Surrogate-model predictions

Crystal & Case & Method & Migration barrier [eV] \\
\hline
polar orthorhombic hafnium oxide & interstitial N (N$_\text{i}$) diffusion, q = +1 & surrogate HSE06 & 1.52 \\